ML estimates for real and hypothetical materials:

compound	space group	theory	stiffness coefficient c33 [GPa]
tetragonal Ba32Mg3Sn6P4PdAu2	No. 99	ML-r2SCAN	33
monoclinic Pd4Ru2Zn3	No. 12	ML-r2SCAN	276
tetragonal WRh2Ga	No. 139	ML-r2SCAN	385
trigonal K3Tl(TeO3)2	No. 143	ML-r2SCAN+rVV10	35
monoclinic CeGdAl4	No. 12	ML-r2SCAN	131
tetragonal Ba2Al7Ge	No. 115	ML-r2SCAN	108
tetragonal Ba2ZnGa7	No. 115	ML-r2SCAN	94
rhombohedral Mg2Zn3Ag2Rh2	No. 146	ML-r2SCAN	174
CaLa2Zn6	P6/mmm	ML-r2SCAN	63
rhombohedral Mg4Rh2Ag	No. 160	ML-r2SCAN	144
tetragonal CaSm2FeS5	No. 140	ML-r2SCAN	122
orthorhombic Fe2Ni3Mo2Rh	No. 38	ML-r2SCAN	385
tetragonal V3Co3Ni3Ir	No. 121	ML-r2SCAN	316
tetragonal MgBi2SO6	No. 131	ML-r2SCAN	150
monoclinic TaTi4Ga6Co9C8	No. 9	ML-r2SCAN	346
hexagonal Hf2RhGe3	No. 191	ML-r2SCAN	238